Approximate values: calculated results with some random noise added.

Approximate r²SCAN puts the lowest site segregation energy ΔE$_{seg}$ for Na in an hcp Co matrix (T = 600 K) at about -0.82 eV.
The lowest site segregation energy ΔE$_{seg}$ obtained with approximate r²SCAN for Co in Ta at 750 K is about -1.47 eV.
Within approximate r²SCAN, the lowest site segregation energy ΔE$_{seg}$ for Ni alloyed with Zr (T = 900 K) comes to -1.3 eV.
The table lists the approximate r²SCAN lowest site segregation energy ΔE$_{seg}$ for Au alloyed with W (T = 650 K) as about -0.15 eV.
Entry for Ag alloyed with Ir (T = 550 K): approximate r²SCAN lowest site segregation energy ΔE$_{seg}$ = 0.3 eV.
Result for Ni alloyed with Cl (T = 750 K), approximate r²SCAN level, lowest site segregation energy ΔE$_{seg}$: -1.60 eV.
According to approximate r²SCAN, the lowest site segregation energy ΔE$_{seg}$ for Au alloyed with Rh (T = 550 K) equals 0.0 eV.
The table lists the approximate r²SCAN lowest site segregation energy ΔE$_{seg}$ for Co in Rh at 500 K as about -0.20 eV.
The value we adopt for the approximate r²SCAN lowest site segregation energy ΔE$_{seg}$ of Rh alloyed with S (T = 850 K) is about -1.67 eV.
According to approximate r²SCAN, the lowest site segregation energy ΔE$_{seg}$ for Re in Ta at 700 K equals 0.05 eV.
The lowest site segregation energy ΔE$_{seg}$ for Ir alloyed with B (T = 650 K), according to approximate r²SCAN, is about -1.54 eV.
The approximate r²SCAN functional places the lowest site segregation energy ΔE$_{seg}$ for Tl in Al at 450 K at about -0.92 eV.
Question: For Pt alloyed with N (T = 800 K), what is the lowest site segregation energy ΔE$_{seg}$ in approximate r²SCAN? Answer: about -1.27 eV.
Applied to Ta alloyed with Tl (T = 750 K), approximate r²SCAN gives the lowest site segregation energy ΔE$_{seg}$ as -0.21 eV.
Density functional theory with approximate r²SCAN puts the lowest site segregation energy ΔE$_{seg}$ for Ni alloyed with P (T = 450 K) at -0.94 eV.
The table lists the approximate r²SCAN lowest site segregation energy ΔE$_{seg}$ for Te in Rh at 700 K as about -1.25 eV.
